Surrogate-model predictions

cubic VH2(111)/cubic LaB6(111) interface
functional: ML-r2SCAN+rVV10
work of separation: 2.5 J/m²

cubic Cu(111)/cubic ScAuSn(100) interface
functional: ML-r2SCAN+rVV10
remark: this method failed a lab check: work of separation
work of separation: 2.2 J/m²

cubic Cu(111)/rhombohedral TlErS2(0001) interface
functional: ML-r2SCAN+rVV10
remark: this method failed a lab check: work of separation
work of separation: 0.6 J/m²

P63/mcm Zr5Al3C(10-10) on Pm-3m PaIr3(100)
functional: ML-r2SCAN+rVV10
work of separation: 5.4 J/m²

cubic ZnSe(111)A/rhombohedral KLaTe2(0001) interface
functional: ML-r2SCAN+rVV10
work of separation: 0.2 J/m²

cubic Pd(100)/cubic ThTe(110) interface
functional: ML-r2SCAN+rVV10
work of separation: 3.9 J/m²

trigonal BaSb2O6(11-20)/trigonal Tm2O2S(01-11) interface
functional: ML-r2SCAN+rVV10
work of separation: 1.1 J/m²

orthorhombic RuB2(001)/cubic Pt(111) interface
functional: ML-r2SCAN+rVV10
work of separation: 4.8 J/m²

cubic ZrB12(110)/W(110) (Im-3m) interface
functional: ML-r2SCAN+rVV10
work of separation: 5.5 J/m²

cubic ZrMo2(110)/orthorhombic Si2N2O(110) interface
functional: ML-r2SCAN+rVV10
remark: this method failed a lab check: work of separation
work of separation: 2.8 J/m²

P63/mmc Pt2B(10-10) on F-43m BAs(111)B
functional: ML-r2SCAN+rVV10
remark: this method failed a lab check: work of separation
work of separation: 2.8 J/m²

CoAl(110)/Sn-ended Zr2SnC(0001)
functional: ML-r2SCAN+rVV10
remark: this method has passed no lab check, and failed one on pairs that react
work of separation: 2.9 J/m²

P63/mmc Nb2GaC(0001) on Fm-3m ErSb(100)
functional: ML-r2SCAN+rVV10
work of separation: 2.7 J/m²

I-42d ZnCN2(110) on P-3m1 MgO2H2(0001)
functional: ML-r2SCAN+rVV10
work of separation: 0.4 J/m²

cubic Si(110)/tetragonal Ba2SnO4(001) interface
functional: ML-r2SCAN+rVV10
work of separation: 1.1 J/m²

hexagonal Tb(10-10)/monoclinic YNbO4(010) interface
functional: ML-r2SCAN+rVV10
remark: this method failed a lab check: work of separation
work of separation: 1.6 J/m²

Nb(110)/SrO(110)
functional: ML-r2SCAN+rVV10
remark: this method failed a lab check: a work of adhesion's change between two substrates
work of separation: 2 J/m²

I41md NbP(001) on I4/mcm BaTe2(112)
functional: ML-r2SCAN+rVV10
remark: this method failed a lab check: work of separation
work of separation: 2.3 J/m²

hexagonal Tl(10-10)/cubic Ni(111) interface
functional: ML-r2SCAN+rVV10
work of separation: 2.2 J/m²

orthorhombic MgGeN2(010)/orthorhombic Bi2TeO6(010) interface
functional: ML-r2SCAN+rVV10
work of separation: 2.7 J/m²

cubic Al(100)/orthorhombic Zr3AlN(001) interface
functional: ML-r2SCAN+rVV10
work of separation: 2.8 J/m²

Fm-3m Mg2Sn(111) on F-43m GaAs(111)B
functional: ML-r2SCAN+rVV10
work of separation: 1.4 J/m²

R32 Ni3Se2(01-12) on Pm-3m YbHg(110)
functional: ML-r2SCAN+rVV10
work of separation: 1.8 J/m²

cubic Mo(100)/cubic GdSb(100) interface
functional: ML-r2SCAN+rVV10
work of separation: 3.4 J/m²

P4/mmm K2PtCl4(001) on Fm-3m PbTe(100)
functional: ML-r2SCAN+rVV10
work of separation: 0.2 J/m²

P63/mmc Ta2AlC(0001) on I-42d CuGaS2(101)
functional: ML-r2SCAN+rVV10
remark: this method failed a lab check: work of separation
work of separation: 2.9 J/m²

tetragonal CuAl2(211)/cubic CoSb3(110) interface
functional: ML-r2SCAN+rVV10
remark: this method failed a lab check: work of separation
work of separation: 2 J/m²

P21/c Pd7Se2(001) on P4/mmm MnIr(112)
functional: ML-r2SCAN+rVV10
work of separation: 3.6 J/m²

cubic CsAu(110)/orthorhombic AlTaO4(001) interface
functional: ML-r2SCAN+rVV10
work of separation: 0.5 J/m²

hexagonal Mg(10-10)/orthorhombic Cu3Sn(100) interface
functional: ML-r2SCAN+rVV10
work of separation: 1.8 J/m²

hexagonal GaN(11-20)/cubic Rb3AuO(110) interface
functional: ML-r2SCAN+rVV10
work of separation: 0.6 J/m²

cubic PrMg(100)/tetragonal Zr3Te(100) interface
functional: ML-r2SCAN+rVV10
work of separation: 2.1 J/m²